Predictions of a model fitted to DFT for materials that may not exist (not calculations).

We ran ML-r²SCAN+rVV10 on InGaO3(11-20) (P6_3/mmc) covered by Ga2AsP(100) (P-4m2) [zincblende (110)] (remark: this method failed a lab check) and found that its work of separation per unit area is 1.3 J m-2.
We ran ML-r²SCAN+rVV10 on Te2SO7(010) (Pmn2_1) covered by Ni2In3(01-11) (P-3m1) (remark: this method failed a lab check) and found that its work of separation per unit area is 0.2 J m-2.
When Si(100) (Fd-3m) covered by InSe(0001) (P-6m2), lattice match 2 is calculated with ML-r²SCAN+rVV10 (remark: this method failed a lab check), the work of separation per unit area is 0.6 J m-2.
We ran ML-r²SCAN+rVV10 on NdSe2(100) (P2_1/c) covered by Ru(10-10) (P6_3/mmc) (remark: this method failed a lab check) and found that its work of separation per unit area is 2.2 J m-2.
We ran ML-r²SCAN+rVV10 on CdSiAs2(110) (I-42d) covered by PtSe2(0001) (P-3m1) (remark: this method failed a lab check) and found that its work of separation per unit area is 0.3 J m-2.
When Fm-3m Au(100) on P-3m1 TiS2(0001) is calculated with ML-r²SCAN+rVV10 (remark: this method failed a lab check), the work of separation per unit area is 0.9 J m-2.
When SiO2(110) (I-42d) covered by SrNbO3(010) (Pnma) is calculated with ML-r²SCAN+rVV10 (remark: this method failed a lab check), the work of separation per unit area is 2.4 J m-2.
When BaMg2P2(0001) (P-3m1) covered by Tb(10-10) (P6_3/mmc) is calculated with ML-r²SCAN+rVV10 (remark: this method failed a lab check), the work of separation per unit area is 1.6 J m-2.
When ZnS(110) (F-43m) covered by PtSn2(111) (Fm-3m) is calculated with ML-r²SCAN+rVV10 (remark: this method failed a lab check), the work of separation per unit area is 0.5 J m-2.
We ran ML-r²SCAN+rVV10 on MgO(100) (Fm-3m) covered by TiB2(10-11) (P6/mmm) (remark: this method failed a lab check) and found that its work of separation per unit area is 0.9 J m-2.
We ran ML-r²SCAN+rVV10 on Cu(110) (Fm-3m) covered by In(101) (I4/mmm), lattice match 4 (remark: this method failed a lab check) and found that its work of separation per unit area is 2.3 J m-2.
We ran ML-r²SCAN+rVV10 on CuInTe2(103) (I-42d) covered by WC(10-11) (P-6m2) (remark: this method failed a lab check) and found that its work of separation per unit area is 2.2 J m-2.